compound  symmetry  functional  energy offset between the first and second valence bands [eV]
TlLaI₄  C2/m, monoclinic  ML-r2SCAN+rVV10  0.638
TcK₃O₃  Cmcm, orthorhombic  ML-r2SCAN  0.002